At the ML-r2SCAN+rVV10 level, bilayer MnGa2S4 (remark: this method failed a lab check) shows a work of separation of 0.298 J/m².